Properties predicted by machine learning for materials that may not exist (not calculations).

crystal & symmetry & system & method & remark & result \\
\hline
amorphous Al48Si37La15 oxide & - & - & ML-HSE & a learned potential made the glass & predicted band gap E$_{g}$ including band-tail states 5.57 eV \\
Fm-3m LiCl(100) on Pnma TlF3(101) & - & - & ML-r2SCAN+rVV10 & this method failed a lab check & ideal work of separation 0.58 J/m² \\
Fr2KGdI6 & Fm-3m & - & ML-r2SCAN+rVV10 & without LO-TO splitting & highest phonon wavenumber at q = 0 (without LO–TO splitting) 161 1/cm \\
Sc$_{3}$BiO$_{6}$ & P2$_{1}$/c, No. 14 & S substitutional on O (SO) & ML-HSE & further charges may be stable & (+/0) donor level above the valence band 0.90 eV \\
glassy silicon boron oxynitride (Si$_{0.79}$B$_{0.21}$O$_{1.09}$N$_{0.537}$) & - & - & ML-r2SCAN+rVV10 & a learned potential made the glass & mass density 2.39 g cm⁻³ \\
Pb4Ge3 & R-3m & neutral Pb vacancy, Pb-rich & ML-r2SCAN+rVV10 & - & E$_{form}$ 0.78 eV \\
AlNb$_{6}$MgSi$_{2}$ & I$\bar{4}$m2, No. 119 & - & ML-r²SCAN & - & heat of formation -0.35 eV atom⁻¹ \\
glassy Ga$_{0.52}$Te$_{0.24}$S$_{0.24}$ & - & - & ML-r2SCAN+rVV10 & a learned potential made the glass & mass density 4.74 g cm⁻³ \\
Pb(111) on LiTaO3(10−10) (lithium niobate structure) & - & - & ML-r2SCAN+rVV10 with HSE06 band edges & - & n-type barrier height 1.11 eV \\
GaSc$_{3}$S$_{6}$ & R3, No. 146 & - & ML-r2SCAN and r2SCAN+rVV10 & - & high-frequency dielectric constant ε$_{∞}$ 8.1 \\
As (arsenic) & R$\bar{3}$m, No. 166 & dilute Ti impurity & ML-r2SCAN+rVV10 & - & E$_{sol}$ relative to the pure solute element -0.27 eV \\
a-SiO$_{2}$/AcO_x/a-HfO$_{2}$ (10.9×10¹⁴ Ac atoms/cm² in the interlayer) & - & - & ML-r²SCAN & a learned potential made the glass; this method failed a lab check; the HfO2 is largely crystalline & threshold-voltage change (ΔV$_{TH}$) -0.599 V \\
ordered Ba$_{0.25}$Ca$_{0.75}$O & P4/nmm, No. 129 & - & ML-r²SCAN & - & heat of formation -3.01 eV atom⁻¹ \\
Nb$_{3}$Te$_{4}$ & P6$_{3}$/m, No. 176 & Te diffusing interstitially, path: the easiest & ML-r2SCAN on a learned potential's paths & - & migration barrier 0.46 eV \\
Nb3Ir on β-Ga2O3(001) & - & - & ML-r²SCAN & - & specific interface energy γ$_{i}$ -0.06 J/m² \\
TmCrO4Cl & C2/m & (001) surface, from the bulk band edges & ML-HSE & 4f levels left out & ionisation energy 8.95 eV \\
Cs2LiAlAs2 & Ibam & temperature: 300 & ML-r²SCAN & - & Tr(κ$_{L}$)/3 of the isotopically pure material at room temperature (BTE, r2SCAN functional) 1.99 W/mK \\
Immm V3B4(110) on I-42d AgInTe2(001) & - & - & ML-r2SCAN+rVV10 & this method failed a lab check & ideal work of separation 1.72 J/m² \\
glassy strontium yttrium oxynitride (Sr$_{0.56}$Y$_{0.44}$O$_{0.828}$N$_{0.261}$) & - & - & ML-r2SCAN with HSE06's shift & a learned potential made the glass; this method failed a lab check & predicted Tauc-plot optical bandgap 2.85 eV \\
AlInCu$_{2}$Se$_{3}$Te & P1, No. 1 & at 300 K & ML-r²SCAN & - & isotopically pure κ$_{ph}$ 5.4 W/mK \\
Be$_{5}$Au/AlN (10$\bar{1}$0) & - & - & ML-r2SCAN with HSE06 band edges & this method failed a lab check & n-type barrier height 2.64 eV \\
β-Sc$_{2}$O$_{3}$/β-Ga$_{1.25}$Al$_{0.75}$O$_{3}$ heterojunction on β-Al$_{0.5}$Ga$_{1.5}$O$_{3}$(001) & - & - & an ML model of a dielectric-dependent hybrid + SOC & this method failed a lab check & barrier height for electrons going from β-Sc$_{2}$O$_{3}$ to β-Al$_{0.75}$Ga$_{1.25}$O$_{3}$ -0.61 eV \\
HfTiMn2Ge4 & R3m & - & ML-r²SCAN & - & ω$_{p}$ 2.52 eV \\
Ga$_{4}$RuNi$_{2}$Ca & R$\bar{3}$m, No. 166 & - & ML-r²SCAN & - & ω$_{p}$ 3.91 eV \\
Co$_{2}$Ge (dicobalt germanide) & Cmcm, No. 63 & Ge diffusing interstitially, path: the easiest & ML-r2SCAN on a learned potential's paths & - & migration barrier 0.56 eV \\
monolayer ZrSe$_{3}$ supported on ZrC (100) & - & - & ML-r2SCAN+rVV10 with HSE06 band edges & this method failed a lab check & n-type barrier height 0.40 eV \\
AgPS(011) surface & Pnma, No. 62 & from the bulk band edges & ML-HSE & - & ionisation energy 5.48 eV \\
Nd$_{3}$GeCr$_{2}$B$_{12}$(20$\bar{1}$) surface & C2/m, No. 12 & - & ML-r²SCAN & - & surface energy 2.16 J/m² \\
IrCrCuO$_{6}$(100) surface & Pnn2, No. 34 & - & ML-r2SCAN+U & - & work function Φ 6.66 eV \\
2L-TaRuTe$_{4}$ & - & - & ML-r2SCAN+rVV10 & this method failed a lab check & W$_{sep}$ 0.365 J/m² \\
Na3NbSe2S2 & C2 & neutral S vacancy, S-rich & ML-r²SCAN & - & E$_{form}$ 3.82 eV \\
C18H17BrO2Cr & P-1 & - & ML-r2SCAN+rVV10 & - & effective mass of electrons 12.3 mₑ \\